These calculated values have been blurred a little, so none is exact

sapphire (Al2O3), hafnium–silicon defect pair (Hf_Al–Si_Al)
functional: approximate HSE06
remark: Hf_Al–Si_Al(-4) can rearrange into a lower defect; some electrons of Hf_Al–Si_Al(-4) may be the host's own
transition level above valence band (-2/-4): 8 eV

4H-SiC [P63mc], interstitial C next to interstitial F
functional: approximate HSE06
transition level above valence band (-2/-3): 3.05 eV

monoclinic HfO2 [P21/c], N on O's site next to Ti on Hf's site
functional: approximate HSE06
transition level above valence band (+3/+2): 1.82 eV